Surrogate-model predictions

Crystal  Theory  Work of separation [J m⁻²]
I4/mcm Ta2Ni(101) on P63/mmc V2AlC(0001)  ML-estimated r²SCAN+rVV10  5.13
SrTl(110) [Pm-3m] on ZrSi2(010) [Cmcm]  ML-estimated r²SCAN+rVV10  1.88